# Learned estimates of DFT results for known or invented materials (not calculations)

Ge₀.₇₉Sc₀.₂₁O₁.₈₉₅ glass | ML-DFT-HSE06 (remark: a learned potential made the glass) | estimated gap with tail states: 4.7 eV
SrO-MgO-SiO₂-Ta₂O₅ glass (32.8 mol% MgO, 24.6 mol% SiO₂ and 2.6 mol% Ta₂O₅, balance SrO) | ML-DFT-r2SCAN (remark: a learned potential made the glass) | estimated gap with tail states: 4.0 eV
Y₂O₃-Al₂O₃-SiO₂ glass (38.4 mol% Al₂O₃ and 21.4 mol% SiO₂, balance Y₂O₃) | ML-DFT-r2SCAN (remark: a learned potential made the glass) | estimated gap with tail states: 4.3 eV
Sc₂O₃-SiO₂-Y₂O₃-TiO₂ glass (33.8 mol% Sc₂O₃, 20 mol% Y₂O₃ and 7.7 mol% TiO₂, balance SiO₂) | ML-DFT-r2SCAN (remark: a learned potential made the glass) | estimated gap with tail states: 3.8 eV
Si₀.₇₅Al₀.₂₁Y₀.₀₄OxNy glass (N/(N+O) = 0.26) | ML-DFT-HSE06 (remark: a learned potential made the glass) | estimated gap with tail states: 4.8 eV
amorphous Si53La37Y10 oxynitride with 37% N | ML-DFT-r2SCAN (remark: a learned potential made the glass) | estimated gap with tail states: 3.2 eV
amorphous Ga45Y27Sr25Ti3 oxide | ML-DFT-HSE06 (remark: a learned potential made the glass) | estimated gap with tail states: 4.6 eV
TiO₂-SiO₂-Y₂O₃ glass (22.7 mol% SiO₂ and 8.1 mol% Y₂O₃, balance TiO₂) | ML-DFT-HSE06 (remark: a learned potential made the glass) | estimated gap with tail states: 4.2 eV
As₀.₃Te₀.₇ glass | ML-DFT-HSE06 (remark: a learned potential made the glass) | estimated band gap excluding tail states: 1.2 eV
Te₀.₈₂Al₀.₁₈O₁.₉₁ glass | ML-DFT-r2SCAN (remark: a learned potential made the glass) | estimated gap with tail states: 2.4 eV
amorphous Si63Al37 oxide | ML-DFT-HSE06 (remark: a learned potential made the glass) | estimated gap with tail states: 5.9 eV
Mg₀.₆₁Si₀.₃₉OxNy glass (N/(N+O) = 0.12) | ML-DFT-HSE06 (remark: a learned potential made the glass) | estimated gap with tail states: 4.4 eV
Si₀.₇₇Sr₀.₁₈Mg₀.₀₅O₁.₇₇ glass | ML-DFT-HSE06 (remark: a learned potential made the glass) | estimated gap with tail states: 5.5 eV
amorphous Al53Si47 oxynitride with 32% N | ML-DFT-r2SCAN (remark: a learned potential made the glass) | estimated gap with tail states: 3.5 eV
As₂₀S₅₉Si₁₂Te₉ glass | ML-r²SCAN+D3 (remark: a learned potential made the glass) | estimated band gap excluding tail states: 2.0 eV
Mg₀.₈₃Si₀.₁₇O₁.₁₇ glass | ML-DFT-r2SCAN (remark: a learned potential made the glass) | estimated gap with tail states: 3.7 eV
amorphous S97Sc3 oxynitride with 33% N | ML-DFT-HSE06 (remark: a learned potential made the glass) | estimated gap with tail states: 4.0 eV
La₂O₃/TiO₂-doped SiO₂ glass (12.4 mol% La₂O₃ and 5.6 mol% TiO₂) | ML-DFT-HSE06 (remark: a learned potential made the glass) | estimated gap with tail states: 5.3 eV
As₂₄Se₂₆Si₇Te₄₃ glass | ML-DFT-HSE06 (remark: a learned potential made the glass) | estimated band gap excluding tail states: 1.7 eV
Si₀.₇₆Y₀.₂₄OxNy glass (N/(N+O) = 0.12) | ML-DFT-HSE06 (remark: a learned potential made the glass) | estimated gap with tail states: 5.0 eV
Ge₈Sb₁₆Se₆₈Si₈ glass | ML-DFT-HSE06 (remark: a learned potential made the glass) | estimated band gap excluding tail states: 2.2 eV
La₀.₈₈Sr₀.₁₂O₁.₄₄ glass | ML-DFT-r2SCAN (remark: a learned potential made the glass) | estimated gap with tail states: 3.5 eV
SrO-SiO₂-TiO₂ glass (42 mol% SiO₂ and 10 mol% TiO₂, balance SrO) | ML-DFT-r2SCAN (remark: a learned potential made the glass) | estimated gap with tail states: 3.6 eV
Si₀.₄₅Ti₀.₃La₀.₂₅OxNy glass (N/(N+O) = 0.17) | ML-DFT-r2SCAN (remark: a learned potential made the glass) | estimated gap with tail states: 2.5 eV
As₁₇Se₇₃Si₁₀ glass | ML-r²SCAN+D3 (remark: a learned potential made the glass) | estimated band gap excluding tail states: 1.8 eV
P₂O₅-La₂O₃-TiO₂ glass (31.9 mol% TiO₂ and 23.5 mol% La₂O₃, balance P₂O₅) | ML-DFT-r2SCAN (remark: a learned potential made the glass) | estimated gap with tail states: 3.1 eV
amorphous Al44Sb42La14 oxide | ML-DFT-r2SCAN (remark: a learned potential made the glass) | estimated gap with tail states: 3.1 eV
Si₀.₅₃Sr₀.₃₆Ti₀.₁₁OxNy glass (N/(N+O) = 0.2) | ML-DFT-r2SCAN (remark: a learned potential made the glass) | estimated gap with tail states: 2.6 eV
Ta₂O₅-La₂O₃-SiO₂ glass (32.3 mol% Ta₂O₅ and 29 mol% La₂O₃, balance SiO₂) | ML-DFT-r2SCAN (remark: a learned potential made the glass) | estimated gap with tail states: 4.1 eV
Al₁₄Ga₂₉Ge₂₃S₃₄ glass | ML-DFT-HSE06 (remark: a learned potential made the glass) | estimated band gap excluding tail states: 2.2 eV
amorphous As16Si10Te59Se15 | ML-DFT-HSE06 (remark: a learned potential made the glass) | estimated band gap excluding tail states: 1.5 eV
As₁₆Ge₃₃S₄₀Se₁₁ glass | ML-DFT-HSE06 (remark: a learned potential made the glass) | estimated band gap excluding tail states: 2.2 eV